{"formula": "Ru(0001) on SnO2(101) (rutile structure)", "xc": "ML-r²SCAN+rVV10 with HSE06 band edges", "electron barrier height [eV]": 0.18}
{"formula": "CuAu(101)–NaF(110) interface", "xc": "ML-r²SCAN+rVV10 with HSE06 band edges", "electron barrier height [eV]": 3.90}
{"formula": "Al3Sc(111)–CaTiO3(001) interface", "xc": "ML-r²SCAN+rVV10 with HSE06 band edges", "electron barrier height [eV]": 0.01}
{"formula": "Rh(001)–corundum-structured Ga2O3(11−20) interface", "xc": "ML-r²SCAN+rVV10 with HSE06 band edges", "electron barrier height [eV]": 1.15}